Estimates for ideal, clean interfaces

| crystal | method | remark | work of separation W_sep [J m-2] |
|---|---|---|---|
| Ag(111)/VNi₃(112) | surrogate r2SCAN+rVV10 | - | 3.03 |
| film of Ti(0001) on CaTiO₃(100) (orthorhombic perovskite structure) | surrogate r2SCAN+rVV10 | this method failed a lab check: a work of adhesion's change between two substrates | 2.78 |
| P43212 ZnP2(001) on P63mc AlN(10-10) | surrogate r2SCAN+rVV10 | - | 1.67 |
| Pnma LaGaO3(100) on Pnma CaSnO3(100) | surrogate r2SCAN+rVV10 | - | 3.25 |
| Tl(101̄0)/Mo₃B₂(100) | surrogate r2SCAN+rVV10 | - | 2.04 |
| Im-3m Na(110) on P6222 NbGe2(10-10) | surrogate r2SCAN+rVV10 | - | 1.33 |
| TaS₂(0001)/NbIr₃(111) | surrogate r2SCAN+rVV10 | - | 2.45 |
| Pd₄S(100)/TbHg(110) | surrogate r2SCAN+rVV10 | - | 3.46 |
| Pm-3m VRh3(100) on P63/mmc Ta2AlC(0001) | surrogate r2SCAN+rVV10 | - | 6.23 |
| RuO₂(110)/LiC(101) | surrogate r2SCAN+rVV10 | this method failed a lab check: work of separation | 1.37 |
| V₃B₄(001)/SrNiF₆(112̄0) | surrogate r2SCAN+rVV10 | this method failed a lab check: work of separation | 4.72 |
| NdMg₂(111)/PbI₂(0001) | surrogate r2SCAN+rVV10 | this method failed a lab check: work of separation | 0.93 |